ML estimates for known or invented materials.

When rhombohedral CoSi(SO4)3 (R3, No. 146) is calculated with ML-HSE06, the predicted E_gap is 4.44 eV.